Neural-network predictions for possibly hypothetical materials:

HfAgP$_{2}$ [P4/nmm], Ag–P exchange defect, charge: 0 by ML-r2SCAN => antisite pair formation energy (nearby sites) 1.7 eV